Rough figures, taken from calculations and perturbed at random.

Density functional theory with approximate r2SCAN puts the ΔE_seg (In0.25Ga0.75N bulk → interface) for P substituting for N at the In0.25Ga0.75N/GaN(0001) heterointerface (0.71×10¹⁴ per cm²) at about -0.1 eV.
The ΔE_seg (In0.25Ga0.75As bulk → interface) obtained with approximate HSE06 for P substituting for As at the In0.25Ga0.75As/GaAs(001) heterointerface (1.56×10¹⁴ per cm²) is -0.02 eV.
The ΔE_seg (Si0.5Ge0.5 bulk → interface) obtained with approximate r2SCAN for Al_Ge or Al_Si at the Si0.5Ge0.5/Ge(001) heterointerface (1.55×10¹⁴ per cm²) (remark: the alloy is an ordered stand-in) is about -0.27 eV.
Method: approximate HSE06; property: ΔE_seg (Si0.75Ge0.25 bulk → interface); structure: Te_Ge or Te_Si at the interface between Si and the Si0.75Ge0.25(001) substrate (1.66×10¹⁴ per cm²) (remark: the alloy is an ordered stand-in); value: 0.0 eV.
Within approximate HSE06, the ΔE_seg (Si0.75Ge0.25 bulk → interface) for beryllium occupying Ge or Si lattice sites at the interface of Si0.75Ge0.25 on (001)-oriented silicon (1.69×10¹⁴ per cm²) (remark: the alloy is an ordered stand-in) comes to 0.1 eV.
